Estimates, from a fitted model

ML-estimated elastic constant C12 [GPa]
Zn3Te7Hg4, 36.9
MnGa3Fe4, 112
Nb0.0952Ta0.8568B2, 134
Sr3MnTa2O9, 99
Ge2P, 33.1
GaAsO3.6Se0.4, 27.6
AlSi2, 60
PbMg0.1Nb0.9O3, 72
BaCeVO5, 46.4
Mo2Fe3SiB2, 153
YbNd2P3, 27.4
Sr(BO3)2, 64
NiRu2, 195
trigonal V0.0465Zr0.8835Se2 [P-3m1, No. 164], 24.5
Ta0.4Fe0.6, 142
CrCoIr, 166
K2.88Na0.12Zn2F7, 37.8
Ti0.99Bi0.01O2, 171
CrAl4PbB2, 65
Al0.768Ge0.032Co6.32W0.88, 169
CuFe1.8Co0.2O4, 138
In2.8RuZn0.2, 63
Ba4IrO6, 65
Ti3Fe7Re2O23, 152
VWMo, 180
ordered Rb0.5Li0.5Cl, 11.7
Li9TmAs4, 22.3
GeO, 45.5
B6S, 86
SrScFe4, 53
Sb4.9Te2.1W3, 63
Ba5Te4Pb3F38, 26.4